Estimates, from a fitted model

Table. ML-estimated bulk modulus K [GPa].
CaSb2O4 36.0
Pd0.4Cu0.6 156
SeF1.8Cl4.2 7.9
K2NiGe2 [P-3m1] 24.7
Ni2ZrO4 182
Dy2Ti2Se7 66
PtH 215
SrBi 32.7